Surrogate-model predictions

| crystal | method | remark | ideal work of separation [J/m2] |
|---|---|---|---|
| PaAs (100) (Fm-3m)/Cu3Ge (001) (Pmmn) stack | ML-predicted r²SCAN+rVV10 | - | 2.1 |
| Ni (100) (Fm-3m)/Si (100) (Fd-3m) stack | ML-predicted r²SCAN+rVV10 | this method failed a lab check: work of separation | 3.8 |